At the ML-DFT-HSE06 level, CuLi2As4O12 (P-1) shows an estimated band gap of 4.30 eV. According to ML-DFT-HSE06, CrMn2RbCs2GeAs2 (P4/nmm) has an estimated band gap of 0.09 eV. According to ML-DFT-HSE06, RhAgCa4N3 (Amm2) has an estimated band gap of 0.00 eV. According to ML-DFT-HSE06, SnCdAg2Se3S (Cm) has an estimated band gap of 0.83 eV. At the ML-DFT-HSE06 level, In4LaSr4KO12 (Cmmm) shows an estimated band gap of 2.87 eV. According to ML-DFT-HSE06, SnBr2 (P-3m1) has an estimated band gap of 2.46 eV. At the ML-DFT-HSE06 level, C6H12BO4N2Br (P1) shows an estimated band gap of 5.81 eV. According to ML-DFT-HSE06, BaZnCdAs2 (P1) has an estimated band gap of 0.91 eV. According to ML-DFT-HSE06, Cr7Mg28PCSe7N31 (P1) has an estimated band gap of 1.28 eV. At the ML-DFT-HSE06 level, IrCa2S4 (Pbca) shows an estimated band gap of 0.54 eV. At the ML-DFT-HSE06 level, SnNa2Br6 (P-31m) shows an estimated band gap of 2.96 eV. According to ML-DFT-HSE06, TiMn2Sr2O8 (C2) has an estimated band gap of 3.58 eV.